Approximate values: calculated results with some random noise added.

Within approximate r²SCAN, the (0/+2) charge transition level above the VBM for a V_{Al}-Mg_{Al} pair in rhombohedral perovskite LaAlO3 (remark: the host may rearrange around Mg_Al–v_Al(+2); the host may rearrange around Mg_Al–v_Al(0)) comes to -0.74 eV.
Approximate r²SCAN (-2/-1) charge transition level above the VBM for Mg on Hf's site next to W on Hf's site in monoclinic HfO2 (P21/c): about 4.04 eV.
For Al_{Hf} in o-HfO2 (No. 29) (remark: the host may rearrange around Al_Hf(+1)), the approximate PBE0 (0/+1) charge transition level above the VBM is about 1.2 eV.
The approximate r²SCAN result for the (0/+3) charge transition level above the VBM of C on N's site next to Sc on Ga's site in wurtzite GaN (P63mc) is about -0.4 eV.
At the approximate HSE level, the (+1/+2) charge transition level above the VBM for a Ti_{Mg}-B_{Mg} pair in MgO (remark: B_Mg–Ti_Mg can rearrange into a lower defect) is about 4.87 eV.
In this work, the (-2/0) charge transition level above the VBM for a N_{i}-Hf_{Al} pair in AlN at the approximate PBE0 level is 4.98 eV.
The value we adopt for the approximate PBE0 (+1/+2) charge transition level above the VBM of a W_{Hf}-Mg_{Hf} pair in ordered Hf0.5Zr0.5O2 (No. 7, ordered alloy structure) (remark: the host may rearrange around Mg_Hf–W_Hf(+2)) is about 1.27 eV.
The entry for a B_{Be}-B_{Be} pair in wurtzite BeO (No. 186) (remark: the host may rearrange around B_Be–B_Be(-4); B_Be–B_Be(-4) may not be converged; B_Be–B_Be(-6) has rearranged away from the named sites; some electrons of B_Be–B_Be(-6) may be the host's own; B_Be–B_Be(-6) may not be converged) records the approximate HSE (-6/-4) charge transition level above the VBM as about 9.48 eV.
The approximate r²SCAN value of the (-1/0) charge transition level above the VBM for a H_{i}-V_{Al} pair in theta-Al2O3 is about 0.26 eV.
Approximate r²SCAN predicts the (-2/-1) charge transition level above the VBM for a vacancy of N next to interstitial H in wurtzite AlN (P63mc) to be about 5.37 eV.
We report the approximate r²SCAN (+1/+2) charge transition level above the VBM for Al on Hf's site next to Ta on Hf's site in monoclinic HfO2 (P21/c) (remark: the host may rearrange around Al_Hf–Ta_Hf(+2)) as about -0.17 eV.
